Estimated by a model fitted to DFT

| crystal | symmetry | case | functional | remark | result |
|---|---|---|---|---|---|
| InGaZnO4 | P2/m | Te on O's site next to a vacancy of In, an ordered alloy | ML-predicted HSE06 | - | binding energy (attraction positive) for Te_O(0) + v_In(-1) → Te_O–v_In(-1) 3.97 eV |
| YF3 | Pnma | Ta migration by the interstitial mechanism, orthorhombic, charge +5 | ML-estimated HSE06 | - | diffusion barrier 2.52 eV |
| zinc-blende GaAs | - | nearest-neighbour configuration of substitutional Si on the Ga site and the Cl_i defect | surrogate HSE06 | - | charge-conserving binding energy for Si_Ga(+1) + Cl_i(-1) → Si_Ga–Cl_i(0) 0.62 eV |
| C | Fd-3m | Pt on C's site next to interstitial N | estimated HSE06 | - | pair binding energy for a Fermi level at the conduction band's bottom 0.96 eV |
| HfZrO4 | Pc | nearest-neighbor pair of In replacing a Hf atom and Ga in place of one Zr atom, an ordered alloy | ML-estimated HSE06 | - | binding energy for Ga_Zr(-3) + In_Hf(-1) → Ga_Zr–In_Hf(-4) -0.21 eV |
| β-Ga2O3 | - | first-neighbour pair formed by substitutional Si on the Ga site and Cu on the Ga sublattice | ML-predicted HSE06 | shallow levels aren't counted | transition level above valence band (+1/0) 1.39 eV |
| TaC | Fm-3m | Sc hopping via vacancies, rock-salt, on Ta's site, paired with a vacancy of Ta | ML-estimated r2SCAN | - | migration barrier 4.83 eV |
| ZnSe | - | C_Se-V_Se pair in charge state +2, zinc-blende | ML-estimated r2SCAN | - | migration energy 1.64 eV |
| rhombohedral LaAlO3 | R-3c | substitutional Re on the La site and a single Nb atom replacing Al side by side | ML-predicted HSE06 | shallow levels aren't counted | transition level above valence band (+5/+4) 1.33 eV |
| wurtzite AlN | - | Li_Al-Se_N complex | estimated HSE06 | shallow levels aren't counted | charge transition level (+2/+1) below the conduction band minimum 4.46 eV |
| bixbyite In2O3 | - | C_O substitutional defect in the first coordination shell of Sc occupying one In site | surrogate HSE06 | shallow levels aren't counted | location of ε(+6/+4) above the valence band edge 1.49 eV |
| 4H-SiC | - | interstitially diffusing Mn [+3] | ML-estimated r2SCAN | - | rate-limiting migration barrier 2.9 eV |
| Si | Fd-3m | iron migration by the vacancy mechanism, diamond-cubic, on Si's site, paired with a vacancy of Si, charge +1 | ML-estimated r2SCAN | - | migration barrier 1.31 eV |
| β-Si3N4 | - | nearest-neighbour pair of substitutional Zr on the Si site and one C atom in place of a host Si atom | estimated HSE06 | - | binding energy of the pair in charge state -2 1.83 eV |
| monoclinic ZrO2 | P21/c | substitutional selenium on the oxygen sublattice beside barium replacing a zirconium atom | ML-HSE06 | shallow levels aren't counted | 0/-2 transition level relative to the CBM (downward) 2.93 eV |
| wurtzite GaN | - | Ge on Ga's site next to Na on Ga's site | estimated HSE06 | shallow levels aren't counted | +1/0 thermodynamic level below the CBM 2.96 eV |
| zinc-blende GaSb | F-43m | Ga on Sb's site next to N on Sb's site | ML-estimated HSE06 | shallow levels aren't counted | -1/-2 level, VBM-referenced 0.27 eV |
| Sc2O3 | - | As(i) with charge +3, bixbyite | estimated r2SCAN | - | migration barrier 1.96 eV |
| rutile GeO2 | - | single Ag atom replacing Ge immediately neighbouring Zr at a site normally held by Ge | ML-predicted HSE06 | - | pair binding energy for a Fermi level at mid-gap 0.29 eV |
| sinoite (Si2N2O) | - | Fe on Si's site next to O on N's site | ML-HSE06 | - | fixed-charge binding energy for Fe_Si(0) + O_N(+1) → Fe_Si–O_N(+1) 0.71 eV |
| monoclinic HfO2 | - | vacancy on the Hf sublattice and Cr at an interstitial site on neighbouring sites | ML-predicted HSE06 | - | binding energy with the Fermi level at the host's own trapped hole's level 1.48 eV |
| cuprite Cu2O | - | F substituting for O next to Mg substituting for Cu | ML-estimated HSE06 | - | binding energy when E_F lies at the valence band's top -0.78 eV |
| WC-type TaN | - | Re_N–V_N complex | estimated r2SCAN | - | migration energy 4.87 eV |
| α-Al2O3 | - | Ge-on-Al substitution adjacent to an interstitial Cu atom | ML-predicted HSE06 | shallow levels aren't counted | ε(+3/+2) above the valence band maximum 2.16 eV |
| ZnTe | F-43m | C_Te–V_Te pair in the +2 charge state, zinc-blende | ML-r2SCAN | - | migration barrier 1.62 eV |
| rhombohedral LiTaO3 | - | interstitial Ga atoms carrying total charge +3 | ML-HSE06 | - | migration barrier 1.93 eV |
| zinc-blende GaP | - | nearest-neighbor pair of substitutional Zn on the Ga sublattice and Na at a Ga site | ML-HSE06 | shallow levels aren't counted | transition level for 0/-1 relative to the VBM 0.17 eV |
| wurtzite ZnO | P63mc | complex of a V_Zn vacancy and interstitial F | ML-estimated HSE06 | - | binding energy of the complex formed via v_Zn(-1) + F_i(-1) → v_Zn–F_i(-2) 0.73 eV |
| 2H-WS2 | - | Ca on W's site next to Ga on S's site | ML-HSE06 | shallow levels aren't counted | thermodynamic +2/+1 level above the valence band 0.02 eV |
| rutile SnO2 | - | C interstitial and Sb substituting for Sn on neighbouring sites | surrogate HSE06 | shallow levels aren't counted | position of the +3/+1 level above the VBM 2.16 eV |
| alpha-CaF2 | - | oxygen substituting for fluorine beside a Ge_Ca substitution | surrogate HSE06 | - | complex binding energy, Ge_Ca(+2) + O_F(+1) → Ge_Ca–O_F(+3) -0.17 eV |
| bixbyite Y2O3 | - | Cl_i-H_i pair | ML-estimated HSE06 | shallow levels aren't counted | +1/0 level relative to the VBM 2.15 eV |